Calculated results with some random noise added

compound	symmetry	case	method	remark	result
monoclinic hafnium(IV) oxide	P21/c, no. 14	Y_Hf-La_Hf associate	approximate HSE06 hybrid DFT	the host may rearrange around La_Hf–Y_Hf(0)	trap level E_t − E_v (0/2−) 1.48 eV
sinoite (disilicon dinitride oxide)	-	P_Si-B_Si associate	approximate HSE06 hybrid DFT	-	trap level E_t − E_v (+/0) 0.08 eV
elemental silicon-I	-	Li_i-Zn_Si associate	approximate HSE06 hybrid DFT	-	trap level E_t − E_v (0/−) 0.36 eV
HfSiO4	I41/amd	N on O's site	approximate HSE06 hybrid DFT	-	trap level E_t − E_v (0/−) 3 eV
zircon (ZrSiO4)	-	Vac_O-Vac_O associate	approximate HSE06 hybrid DFT	-	trap level E_t − E_v (0/2−) 5.66 eV
wurtzite AlN	P63mc	Ca on Al's site next to a vacancy of Al	approximate HSE06 hybrid DFT	Ca_Al–v_Al(+1) can rearrange into a lower defect; the host may rearrange around Ca_Al–v_Al(+1); the host may rearrange around Ca_Al–v_Al(0); Ca_Al–v_Al can rearrange into a lower defect	trap level E_t − E_v (+/0) 1.19 eV
Cu2O	Pn-3m	Cl on O's site next to interstitial H	approximate HSE06 hybrid DFT	-	trap level E_t − E_v (−/2−) 2.05 eV
beta-gallium sesquioxide	C2/m, no. 12	Si_Ga-Cl_O associate	approximate HSE06 hybrid DFT	at or just beyond a band edge in HSE06	trap level E_t − E_v (2+/0) 4.2 eV
CaF2	Fm-3m	O on F's site next to interstitial H	approximate HSE06 hybrid DFT	-	trap level E_t − E_v (+/0) 2.08 eV
CuAu-I ordered In0.5Ga0.5As	P-4m2, no. 115	Vac_In-Zn_Ga associate, ordered alloy	approximate HSE06 hybrid DFT	Zn_Ga–v_In(0) can rearrange into a lower defect; the host may rearrange around Zn_Ga–v_In(0); the host may rearrange around Zn_Ga–v_In(-2); at or just beyond a band edge in HSE06	trap level E_t − E_v (0/2−) 0.76 eV
ordered Hf0.5Zr0.5O2	Pc, no. 7	Y_Hf-Al_Hf associate, ordered alloy	approximate HSE06 hybrid DFT	the host may rearrange around Al_Hf–Y_Hf(0)	trap level E_t − E_v (0/2−) 1.92 eV
diamond-cubic Ge	Fd-3m	S on Ge's site next to Sb on Ge's site	approximate HSE06 hybrid DFT	at or just beyond a band edge in HSE06	trap level E_t − E_v (+/−) 0.49 eV
h-boron nitride	-	Be_B-Be_B associate	approximate HSE06 hybrid DFT	-	trap level E_t − E_v (0/−) 0.83 eV
2H-tungsten(IV) selenide	-	O_Se-N_Se associate	approximate HSE06 hybrid DFT	-	trap level E_t − E_v (0/−) 0.73 eV
4H-SiC	P63mc	B on C's site next to F on C's site	approximate HSE06 hybrid DFT	-	trap level E_t − E_v (2+/0) 1.25 eV